{"compound": "Re(0001)–BeO(11−20) interface", "method": "ML-r2SCAN+rVV10", "remark": "this method failed a lab check", "work of separation [J m-2]": 0.91}
{"compound": "MoGeSb", "space_group": "Pnma", "method": "ML-r2SCAN", "ΔHf [eV per atom]": 0.04}